Machine-learning estimates for materials that may not exist (not calculations).

Formula; Space group; Theory; Transverse sound speed [km/s]
CaZn₂Au₂Ga₂; #166; ML-r2SCAN; 1.50
CaIr₄Zn₂Ge; #123; ML-r2SCAN; 2.31
SrCd₂CrN₄; #31; ML-r2SCAN; 2.37
Ho₂B₄S₃O₁₈; #1; ML-r2SCAN; 3.48
Ti₄NbIr₅; #123; ML-r2SCAN; 2.65
Al2Te2S; Pbcm; ML-r2SCAN; 1.98
Sr₇LaAl₄Cu₄; #194; ML-r2SCAN; 2.11
Sr₂Pt₇ZnP₃; #119; ML-r2SCAN; 2.07